Estimates from a network trained on simulations for materials that may not exist (not first-principles results):

Crystal, Space group, Case, Method, Remark, Result
"RhGe/Si(110) Schottky junction, with interfacial N", -, -, ML-r²SCAN, -, interface energy 0.02 J/m²
H34C26S7N6O5, "P21/c, #14", -, ML-r2SCAN+rVV10, -, mean electron effective mass 10.1 electron masses
Cs2Na2ScCd2BiO9, P-1, at 300 K, ML-r²SCAN, -, isotopically pure lattice thermal conductivity 1.65 W/(m K)
Ga5SbAs4, "Cmc21, #36", (310) face, ML-r²SCAN, -, ionization potential 5.05 eV
ZnNiTb, "P-62m, #189", -, ML-r²SCAN, -, bulk modulus 95 GPa
SrPd(SeO3)2, C2/c, (100) surface, ML-r²SCAN, -, ionization potential 5.69 eV
"P63/mmc Os(0001) on I41/a BaMoO4(101), fit 2", -, -, ML-r2SCAN+rVV10, this method failed a lab check, work of separation 0.61 J/m²
VTaO5, "P1, #1", (-121) face, ML-r²SCAN, -, ionization potential 8.01 eV